Predictions of a model fitted to DFT for real and hypothetical materials (not calculations).

[ML-r²SCAN] FrScF4 [Cccm]: hole mass = 7.4 m_e
[ML-r²SCAN] Hf3W7AuN5 [Pm-3m], (100)-oriented surface: adsorption energy of N by r2SCAN = -1.83 eV
[ML-r²SCAN] SrMgAl2Si2N6 [P1], for T = 300 K: isotopically pure lattice thermal conductivity = 19.1 W/(m K)
[ML-r²SCAN] Ga3Cu2Mo9W6C10 [R-3m]: predicted band gap = 0.00 eV
[an ML model of a learned potential] glassy silicon magnesium yttrium oxynitride (Mg/(Si+Mg+Y) = 0.35, Y/(Si+Mg+Y) = 0.27, N/(N+O) = 0.23): density = 3.61 g/cm³
[ML-r²SCAN+U] NaRhF6 [Pnma] (remark: without LO-TO splitting): top optical phonon = 682 cm⁻¹
[ML-r²SCAN] BaSrAc4Th2O12 [R-3m]: energy of formation = -3.61 eV per atom
[ML-r²SCAN] glassy Hf0.86Ba0.14O1.86 (remark: a learned potential made the glass): static dielectric constant = 17.6
[ML-r²SCAN] Nb10Si6B [P-31m], neutral Si vacancy (V(Si)), at the Si-rich extreme: defect formation energy = 3.44 eV
[ML-r²SCAN+rVV10 with HSE06 band edges] Au(111) bonded to thortveitite-type Y2Si2O7(111): electron barrier = 3.40 eV
[ML-r²SCAN] Tl dissolved in Mo at 800 K: free energy of segregation to grain boundaries = -1.33 eV
[ML-r²SCAN] CuNi3O4 [I4/mmm], (001)-oriented surface: surface energy = 0.90 J/m²